Machine-learned estimates follow: all values approximate what the named method would give, and none is a calculation or measurement. Some random noise has been added.

For the amorphous ErLaO3/Si(001) interface with Ge at a site normally held by Si (remark: an idealized interface; a learned potential made the glass), the interfacial segregation energy (energy at the preferred interface site, taking the semiconductor interior as zero) at the ML-r2SCAN level of theory is about -0.28 eV.
Evaluating the segregation energy (best interface site versus semiconductor bulk, negative values favour pile-up) for Zr6FeAl2 on Si(001) with one W atom in an interstitial position at the interface (remark: an idealized interface) with ML-r2SCAN gives about -2.4 eV.
Q: What is the ML-r2SCAN segregation energy (final minus initial energy as the dopant leaves the semiconductor interior for the best interface site) for the Be-on-Si substitution at an interface site in the Mg/SiGe(110) stack (remark: an idealized interface)? A: -0.35 eV.
In this work, the dopant segregation energy for substitutional Al at the interface of Hf2Au on Si(110) (remark: an idealized interface) at the ML-r2SCAN level is about -1.6 eV.
Property: segregation energy; system: a substitutional B atom sitting between the TiNi2Ga film and the Si(111) surface (remark: an idealized interface); ML-r2SCAN value: -0.2 eV.
If you need the segregation energy (dopant energy at the best interface site minus that inside the semiconductor) for Sn on the Si sublattice at an interface site in the TiN/Si(111) stack (remark: an idealized interface), ML-r2SCAN gives -0.6 eV.
Going by ML-r2SCAN, the dopant segregation energy (best interface site relative to the semiconductor interior, negative if the interface is preferred) for Ca on Si(111) with In occupying one Si site at the interface (remark: an idealized interface) should be about -1.2 eV.
Result for one C atom in place of a host Ge atom at the Mg/Ge(001) interface (remark: an idealized interface), ML-r2SCAN level, solute segregation energy (energy with the dopant at its preferred interface site less that with it in the semiconductor): about -0.5 eV.
ML-r2SCAN interface segregation energy for Te substituting for Si at an interface site in the TaGe2/Si(001) stack (remark: an idealized interface): about -1.2 eV.
Modelling Be on the Si sublattice at the Si(001) face beneath a layer of Zr2Ag (remark: an idealized interface) with ML-r2SCAN, one finds that the segregation energy is -2.1 eV.
Property: energy of segregation (dopant at the optimal interface site minus dopant in the semiconductor); system: the PdIn/Ge(001) heterointerface hosting the Ga-on-Ge substitution (remark: an idealized interface); ML-r2SCAN value: about -0.5 eV.
With the ML-r2SCAN functional, the dopant segregation energy (best interface site relative to the semiconductor interior, negative if the interface is preferred) for substitutional S on the Si site at the Si(110) face beneath a layer of ZrSi (remark: an idealized interface) works out to -2.29 eV.
The segregation energy (best interface site versus semiconductor bulk, negative values favour pile-up) that ML-r2SCAN assigns to the Er/Si(110) interface with one N atom in an interstitial position (remark: an idealized interface) is -2.2 eV.
ML-r2SCAN | one Ag atom in an interstitial position sitting between the Ti2In5 film and the Si(111) surface (remark: an idealized interface) | dopant segregation energy (best interface site relative to the semiconductor interior, negative if the interface is preferred) | -2.37 eV
What does ML-r2SCAN give for the segregation energy (best interface site versus semiconductor bulk, negative values favour pile-up) of an interstitial Na atom at an interface site in the Er3Si5/Ge(001) stack (remark: an idealized interface)? about -0.91 eV.
The value we adopt for the ML-r2SCAN interfacial segregation energy (energy at the preferred interface site, taking the semiconductor interior as zero) of the amorphous AlO1.29N0.14/Si(001) interface with an extra H atom between lattice sites (remark: an idealized interface; a learned potential made the glass) is -0.6 eV.
